Estimates, from a fitted model

Columns: ML-estimated volume per atom [Å³]; ML-estimated bulk modulus [GPa]; ML-estimated formation enthalpy [eV per atom]
MgAuP, 17.47 89 -0.48
RbCu4Se3, 20.4 41.9 -0.45
Ca3K3AlAs4 (space group P6_3mc, #186), 28.8 33.0 -0.96
YbMn4Si2, 14.64 108 -0.43
CrP2HO7, 11.49 56 -2.27
HoNi2Ga, 15.82 109 -0.56
Ga2RhSb4Br7O4 (space group P-1, #2), 25.5 20.6 -1.10
ErNbB4, 10.32 233 -0.85